These calculated values have been blurred a little, so none is exact

* wurtzite GaN in P63mc, B at a site normally held by Ga and interstitial Be on neighbouring sites: approximate HSE06 thermodynamic +2/0 level above the valence band 2.64 eV